A machine-learned model estimated all of the following values to approximate the stated functional; they are not calculations or measurements. Some random noise has been added.

Estimated total neutral-cluster binding energy for a monovacancy with two C and one Bi substituted in its first shell in diamond-cubic Ge (Fd-3m) (ML-predicted DFT-HSE06): about 2.3 eV.
In the ML-predicted DFT-HSE06 description of beryllium at a substitutional site next to manganese at a substitutional site in diamond-cubic germanium (Fd-3m), the binding energy (positive if they attract) (between neutral defects) is -0.03 eV.
In this work, the binding energy for neutral defects (> 0 is attractive) for interstitial B next to interstitial Li in zinc-blende SiGe (F-43m, an ordered alloy) at the ML-predicted DFT-HSE06 level is 1.28 eV.
Note on Zr at an interstitial site at the interface between AuSn (relaxed from COD 1510301) and Si(110) (remark: an idealized interface): energy of segregation (dopant at the optimal interface site minus dopant in the semiconductor) with ML-predicted DFT-r2SCAN is -2.62 eV.
